Machine-learning estimates, not calculations

Ru(0001) on Ga2O3(010) (β-gallia structure)
functional: surrogate r2SCAN+rVV10
remark: this method failed a lab check: a work of adhesion's change between two substrates
ideal work of separation (W_sep): 2.34 J m⁻²

LaGaO₃(120) with a Ba(110) overlayer
functional: surrogate r2SCAN+rVV10
remark: this method failed a lab check: a work of adhesion's change between two substrates
ideal work of separation (W_sep): 1.59 J m⁻²

Pbcn Mo2C(101) on P63/mmc Hf2S(10-10)
functional: surrogate r2SCAN+rVV10
separation work: 3.59 J m⁻²

tetragonal Ta₃B₂(100) on top of tetragonal YSi₂(103)
functional: surrogate r2SCAN+rVV10
separation work: 3.15 J m⁻²

P4/mmm SrNb4O6(001) on I4/mmm In(101)
functional: surrogate r2SCAN+rVV10
separation work: 0.92 J m⁻²

orthorhombic IrGe(001) on top of tetragonal W₂B(101)
functional: surrogate r2SCAN+rVV10
separation work: 4.25 J m⁻²

cubic LaRh₂(100) on top of B2 YbIn(110)
functional: surrogate r2SCAN+rVV10
separation work: 2.64 J m⁻²

face-centered cubic Pb(111) on top of α-B₆O(0001)
functional: surrogate r2SCAN+rVV10
remark: this method failed a lab check: work of separation
separation work: 1.98 J m⁻²

tetragonal Hf₂Ge(112) on top of tetragonal CoSn₂(110)
functional: surrogate r2SCAN+rVV10
separation work: 3 J m⁻²

hexagonal LaGa₂(10-12) on top of cubic Ge(100)
functional: surrogate r2SCAN+rVV10
remark: this method failed a lab check: work of separation
separation work: 2.08 J m⁻²

tetragonal FeF₂(001) on top of tetragonal Ba₂ZrO₄(001)
functional: surrogate r2SCAN+rVV10
separation work: 1.36 J m⁻²

I-42d ZnSnP2(100) on I-42m Ag2ZnSnS4(001)
functional: surrogate r2SCAN+rVV10
separation work: 0.53 J m⁻²

I41/amd YSi2(001) on Pnma PtGe(001)
functional: surrogate r2SCAN+rVV10
separation work: 2.29 J m⁻²

hexagonal Mo₂GaC(0001) on top of hexagonal PrBr₃(10-10)
functional: surrogate r2SCAN+rVV10
remark: this method failed a lab check: work of separation
separation work: 0.97 J m⁻²

CuAu-I-type MnPt(001) on top of cubic MgSe₂(100)
functional: surrogate r2SCAN+rVV10
remark: this method failed a lab check: work of separation
separation work: 2.11 J m⁻²

Fm-3m ThN(100) on P21212 Pd7Se4(010)
functional: surrogate r2SCAN+rVV10
separation work: 3.18 J m⁻²

monoclinic Ga₂O₃(100) on top of tetragonal Ba₂ZrO₄(001)
functional: surrogate r2SCAN+rVV10
separation work: 0.92 J m⁻²

rhombohedral InF₃(01-12) on top of monoclinic Ca₃V₂O₈(100)
functional: surrogate r2SCAN+rVV10
separation work: 1.22 J m⁻²

P-6m2 WC(11-20) on R-3m Ba3V2O8(0001)
functional: surrogate r2SCAN+rVV10
remark: this method failed a lab check: work of separation
separation work: 1.53 J m⁻²

monoclinic Ni₃Sn₄(100) on top of rhombohedral KTbS₂(0001)
functional: surrogate r2SCAN+rVV10
remark: this method failed a lab check: work of separation
separation work: 0.45 J m⁻²

orthorhombic InBr(010) on top of TiO₂(100) (P4₂/mnm)
functional: surrogate r2SCAN+rVV10
separation work: 0.33 J m⁻²

cubic VH₂(110) on top of rhombohedral double perovskite Ba₂BiSbO₆(11-20)
functional: surrogate r2SCAN+rVV10
remark: this method failed a lab check: work of separation
separation work: 2.07 J m⁻²

I-4 Ni3P(110) on Im-3m Mo(110)
functional: surrogate r2SCAN+rVV10
separation work: 4.13 J m⁻²

scheelite-type CaWO₄(112) on top of rhombohedral KLaO₂(0001)
functional: surrogate r2SCAN+rVV10
separation work: 0.32 J m⁻²

Na(110) on SiC(10−10) (4H structure)
functional: surrogate r2SCAN+rVV10
remark: this method failed its lab check
ideal work of separation (W_sep): 1.62 J m⁻²

P63/mmc WS2(0001) on R-3m Ca2Pt3O8(0001)
functional: surrogate r2SCAN+rVV10
separation work: 0.54 J m⁻²

Fddd Sc2Se3(001) on F-43m BeTe(110)
functional: surrogate r2SCAN+rVV10
separation work: 0.97 J m⁻²

hexagonal Re(0001) on top of B2 ThTe(110)
functional: surrogate r2SCAN+rVV10
separation work: 2.79 J m⁻²

Fm-3m ScSe(100) on Fm-3m ThGe(100)
functional: surrogate r2SCAN+rVV10
separation work: 0.94 J m⁻²

PdCoO₂(01−12) with a CoAl(110) overlayer
functional: surrogate r2SCAN+rVV10
remark: this method has passed no lab check, and failed one on pairs that react
ideal work of separation (W_sep): 2.67 J m⁻²

cubic SrHg(100) on top of cubic ZnS(110)
functional: surrogate r2SCAN+rVV10
remark: this method failed a lab check: work of separation
separation work: 1.18 J m⁻²

Fm-3m Ir2P(111) on Fm-3m Pt(110)
functional: surrogate r2SCAN+rVV10
separation work: 3.85 J m⁻²